According to ML-HSE06, C_{O} in BaZn2O3 (space group Immm) (remark: further charges may be stable) has a transition level below conduction band (+1/0) of 1.65 eV. At the ML-HSE06 level, an erbium-for-palladium substitution in PdPt₃S₄ (space group P4₂/m) (remark: further charges may be stable; 4f levels left out) shows a transition level below conduction band (+1/0) of 0.05 eV. According to ML-DD-RSH-CAM, Al on Zn's site in Li2ZnSnS4 (space group I-42m) (remark: further charges may be stable) has a transition level below conduction band (+1/0) of 0.49 eV. At the ML-HSE06 level, S_{O} in MgSeO4 (magnesium selenate) (space group Cmcm) (remark: further charges may be stable) shows a transition level below conduction band (+1/0) of 2.45 eV. According to ML-HSE06, Be_{i} in Be3AlN3 (space group P-31m) (remark: further charges may be stable) has a transition level below conduction band (+1/0) of 1.51 eV. According to ML-DD-RSH-CAM, O_{i} in mazorite (tribarium phosphate) (remark: further charges may be stable) has a transition level below conduction band (+1/0) of 6.70 eV. At the ML-HSE06 level, S_{i} in MgCd2S3 (space group Cc) (remark: further charges may be stable) shows a transition level below conduction band (+1/0) of 2.23 eV. According to ML-HSE06, vanadium replacing Ca in NaCa6GdF16 (space group P-6m2) (remark: further charges may be stable) has a transition level below conduction band (+1/0) of 3.62 eV. According to ML-HSE06, Br_{S} in HoCuS2 (space group Pnma) (remark: further charges may be stable; 4f levels left out) has a transition level below conduction band (+1/0) of 0.07 eV. According to ML-r2SCAN with HSE06 band edges, Cl on O's site in CaMg3(CO3)4 (space group R32) (remark: further charges may be stable) has a transition level below conduction band (+1/0) of 2.70 eV. According to ML-HSE06, V on Al's site in Al2CS (space group P-4m2) (remark: further charges may be stable) has a transition level below conduction band (+1/0) of 0.46 eV. At the ML-r2SCAN+rVV10 with HSE06 band edges level, Cr_{Cu} in Cu3VTe4 (copper vanadium telluride) (space group P-43m) (remark: further charges may be stable) shows a transition level below conduction band (+1/0) of 0.84 eV.